Surrogate-model predictions

## fcc Al (100) on tetragonal Ba3TiS5 (001)
ML-r2SCAN+rVV10 results
remark: this method failed a lab check: work of separation
work of separation: 0.8 J/m²

## B20 PdGa (100) on CsCl-type NdCd (110)
ML-r2SCAN+rVV10 results
work of separation: 2.31 J/m²

## δ-Ni2Si (101) on orthorhombic Mo2C (010)
ML-r2SCAN+rVV10 results
work of separation: 4.39 J/m²

## α-CdP2 (100) on orthorhombic InSbS3 (001)
ML-r2SCAN+rVV10 results
work of separation: 0.38 J/m²

## cubic BaMoO3 (111) on trigonal La2O3 (0001)
ML-r2SCAN+rVV10 results
remark: this method failed a lab check: work of separation
work of separation: 1.22 J/m²

## I4/mcm Pt3Ge(101) on C2/m HgCdO2(100)
ML-r2SCAN+rVV10 results
remark: this method failed a lab check: work of separation
work of separation: 1.33 J/m²

## Os(0001) on W2B(101) (CuAl2 structure)
ML-r2SCAN+rVV10 results
remark: this method has passed no lab check, and failed one on pairs that react
work of separation: 5.68 J/m²

## tetragonal Nb5Te4 (110) on cubic PdCu3 (100)
ML-r2SCAN+rVV10 results
work of separation: 1.76 J/m²

## cubic TiC (100) on perovskite YScO3 (100)
ML-r2SCAN+rVV10 results
remark: this method failed a lab check: work of separation
work of separation: 1.78 J/m²

## I4/mmm Pt2Si(100) on R-3m CaCN2(11-20)
ML-r2SCAN+rVV10 results
remark: this method failed a lab check: work of separation
work of separation: 0.87 J/m²

## Fm-3m La(100) on Fd-3m Fe3O4(100)
ML-r2SCAN+rVV10 results
work of separation: 2.92 J/m²

## I4/mmm TiGa3(112) on P-3m1 Ta2C(0001)
ML-r2SCAN+rVV10 results
work of separation: 4.13 J/m²